# Learned estimates of DFT results for real and hypothetical materials (not simulated directly)

ML-r2SCAN run on Ba3SrF8 in I4/mmm, at 300 K finished: constant-volume volumetric heat capacity ρc_v = 2.03 MJ/(m³ K)
ML-r²SCAN+rVV10 run on SnMnTeF3 in Pnma, temp. 300 K finished: constant-volume volumetric heat capacity ρc_v = 2.07 MJ/(m³ K)
ML-r2SCAN run on Y2OSeF2 in I-42m, temp. 300 K finished: constant-volume volumetric heat capacity ρc_v = 2.26 MJ/(m³ K)
ML-r2SCAN run on Ag7BaK3S6 in C2/m, temp. 300 K finished: constant-volume volumetric heat capacity ρc_v = 1.66 MJ/(m³ K)